Surrogate-model predictions

Compound; Space group; Case; Functional; Binding energy of the complex formed via As_Zr(+1) + Hf_Si(0) → As_Zr–Hf_Si(+1) [eV]
ZrSiO4; I41/amd; As on Zr's site next to Hf on Si's site; surrogate HSE06; 0.55